Estimated by a model fitted to DFT

When a body-centered cubic W (100)/monoclinic Ir4Si5 (100) junction is calculated with estimated r²SCAN+rVV10, the interface separation energy is 4.76 J/m2.

We ran estimated r²SCAN+rVV10 on a film of Y (0001) on LiYF4 (112) (scheelite type) (remark: this method failed a lab check: a work of adhesion's change between two substrates) and found that its work of interfacial separation per unit area is 0.88 J/m2.

We ran estimated r²SCAN+rVV10 on a hexagonal Co (0001)/D019 Ti3Al (0001) junction and found that its interface separation energy is 4.78 J/m2.

We ran estimated r²SCAN+rVV10 on an orthorhombic HfGeTe4 (010)/hexagonal GaS (0001) junction and found that its interface separation energy is 0.15 J/m2.

When a cubic LaPd3 (111)/cubic YSb (100) junction is calculated with estimated r²SCAN+rVV10, the interface separation energy is 1.61 J/m2.

When P21/m HfTe3(001) on Pm-3m LuMg(100) is calculated with estimated r²SCAN+rVV10, the interface separation energy is 2.55 J/m2.

When a cubic BaMoO3 (110)/trigonal Ta2C (01-11) junction is calculated with estimated r²SCAN+rVV10, the interface separation energy is 2.54 J/m2.

When Fm-3m NdTe(100) on I4/mmm Ca4P2O(001) is calculated with estimated r²SCAN+rVV10 (remark: this method failed a lab check: work of separation), the interface separation energy is 1.2 J/m2.

When a monoclinic TaSb2 (20-1)/TiSi2 (010) (Cmcm) junction is calculated with estimated r²SCAN+rVV10, the interface separation energy is 2.11 J/m2.

When a β-Co (100)/L12 Ni3Si (100) junction is calculated with estimated r²SCAN+rVV10, the interface separation energy is 5.55 J/m2.

When a hexagonal Ti (0001)/tetragonal BaSe3 (100) junction is calculated with estimated r²SCAN+rVV10 (remark: this method failed a lab check: work of separation), the interface separation energy is 3.94 J/m2.

We ran estimated r²SCAN+rVV10 on a hexagonal Dy (10-11)/cubic YH2 (111) junction and found that its interface separation energy is 1.78 J/m2.

We ran estimated r²SCAN+rVV10 on Fm-3m Th(111) on P42/nmc ZrO2(101) (remark: this method failed a lab check: work of separation) and found that its interface separation energy is 1.88 J/m2.

We ran estimated r²SCAN+rVV10 on P4/mmm NbRu(110) on P63mc InN(10-10) (remark: this method failed a lab check: work of separation) and found that its interface separation energy is 3.48 J/m2.

We ran estimated r²SCAN+rVV10 on a hexagonal YCu5 (0001)/trigonal Sb2Te (0001) junction and found that its interface separation energy is 1.45 J/m2.

When an orthorhombic LaLuO3 (001)/cubic Mg3P2 (110) junction is calculated with estimated r²SCAN+rVV10, the interface separation energy is 1.83 J/m2.

We ran estimated r²SCAN+rVV10 on a cubic TmAu (110)/cubic Ar (100) junction (remark: this method failed a lab check: work of separation) and found that its interface separation energy is 0.22 J/m2.

We ran estimated r²SCAN+rVV10 on a body-centered cubic W (110)/monoclinic TaAs2 (10-1) junction and found that its interface separation energy is 3 J/m2.

We ran estimated r²SCAN+rVV10 on a film of Cu (001) on Ta-terminated TaN (0001) (ε-TaN structure) (remark: this method has passed no lab check, and failed one on pairs that react) and found that its work of interfacial separation per unit area is 4.69 J/m2.

When a trigonal CaMg2Bi2 (10-11)/trigonal GaPO4 (0001) junction is calculated with estimated r²SCAN+rVV10, the interface separation energy is 1.99 J/m2.

When a cubic Ca (110)/L12 ThRh3 (110) junction is calculated with estimated r²SCAN+rVV10, the interface separation energy is 3.4 J/m2.

We ran estimated r²SCAN+rVV10 on a trigonal BeF2 (10-11)/rhombohedral Al4C3 (0001) junction and found that its interface separation energy is 0.64 J/m2.

When P63/mmc Sr(0001) on P4/mmm MnIr(112) is calculated with estimated r²SCAN+rVV10, the interface separation energy is 2.55 J/m2.

We ran estimated r²SCAN+rVV10 on a trigonal GaAsO4 (01-12)/orthorhombic ScAlO3 (100) junction and found that its interface separation energy is 1.83 J/m2.